ML-PBEsol gives Mn$_3$AlAg (Pm$\bar{3}$m) a Fermi-level density of states of 0.82 per eV per atom.